Surrogate-model predictions

| compound | theory | remark | interface separation energy [J m⁻²] |
|---|---|---|---|
| Ti2GaN (0001) [P6_3/mmc] grown on CsAgO (101) [I4/m] | estimated r2SCAN+rVV10 | this method failed a lab check: work of separation | 2.7 |
| HfTe5 (010) [Cmcm] grown on Pd (110) [Fm-3m] | estimated r2SCAN+rVV10 | - | 1.9 |
| NbGa3 (101) [I4/mmm] grown on MoS2 (0001) [R3m] | estimated r2SCAN+rVV10 | this method failed a lab check: work of separation | 0.5 |
| W (100) [Pm-3n] grown on Al (100) [Fm-3m] | estimated r2SCAN+rVV10 | - | 4.4 |
| P4/nmm LiOH(001) on I41/a BaWO4(001) | estimated r2SCAN+rVV10 | - | 0.3 |
| CaHBr (001) [P4/nmm] grown on TaBO4 (110) [I4_1/amd] | estimated r2SCAN+rVV10 | - | 0.3 |
| Pt (100) [Fm-3m] grown on TiIr3 (111) [Pm-3m] | estimated r2SCAN+rVV10 | - | 5 |
| CuS (0001) [P6_3/mmc] grown on Ta2C (01-11) [P-3m1] | estimated r2SCAN+rVV10 | - | 3.1 |
| P6/mmm ScB2(10-11) on P63/mmc Tb(0001) | estimated r2SCAN+rVV10 | - | 2.9 |
| TiO (20-1) [C2/m] grown on SnSe (010) [Cmcm] | estimated r2SCAN+rVV10 | this method failed a lab check: work of separation | 1.4 |
| TiAl3 (001) [I4/mmm] grown on Nb3Si2 (111) [P4/mbm] | estimated r2SCAN+rVV10 | - | 3.4 |
| YbPd (111) [Pm-3m] grown on Fe2O3 (01-12) [R-3c] | estimated r2SCAN+rVV10 | this method failed a lab check: work of separation | 2.1 |
| Ru7B3 (0001) [P6_3mc] grown on La2GeI2 (0001) [R-3m] | estimated r2SCAN+rVV10 | this method failed a lab check: work of separation | 0.9 |
| Tc (10-10) [P6_3/mmc] grown on NiSb (10-11) [P6_3/mmc] | estimated r2SCAN+rVV10 | - | 3.4 |
| Im-3m Na(110) on Pa-3 PdAs2(110) | estimated r2SCAN+rVV10 | - | 1.4 |
| Fm-3m Au(100) on P42/n Nb3Si(100) | estimated r2SCAN+rVV10 | - | 3.5 |
| Ba2Nb5O9 (001) [P4/mmm] grown on LiGa (110) [Fd-3m] | estimated r2SCAN+rVV10 | - | 1.3 |
| MnGa (001) [P4/mmm] grown on ThCl4 (001) [I4_1/amd] | estimated r2SCAN+rVV10 | this method failed a lab check: work of separation | 0.8 |
| Ta2Te3 (20-1) [C2/m] grown on NdZn (100) [Pm-3m] | estimated r2SCAN+rVV10 | - | 1.5 |
| Mg2Si (111) [Fm-3m] grown on BP (110) [F-43m] | estimated r2SCAN+rVV10 | - | 0.9 |
| Fd-3m LuRh2(110) on R-3c LaCuO3(11-20) | estimated r2SCAN+rVV10 | - | 4.5 |
| YSi2 (11-20) [P6/mmm] grown on Ba2ZrO4 (110) [I4/mmm] | estimated r2SCAN+rVV10 | this method failed a lab check: work of separation | 1.1 |
| YGa2 (10-11) [P6/mmm] grown on Nb6C5 (110) [C2/m] | estimated r2SCAN+rVV10 | - | 2.6 |
| MoSi2 (101) [I4/mmm] grown on CuGaS2 (101) [I-42d] | estimated r2SCAN+rVV10 | this method failed a lab check: work of separation | 1.5 |